Neural-network predictions

C14H8Cl4K2O5 (C2/c) by ML-r²SCAN, averaged at 300 K, over all directions => mean hole mass 11.2 mₑ
orthorhombic RhHf2 (Pmma) by ML-r²SCAN+rVV10 => bulk modulus 154 GPa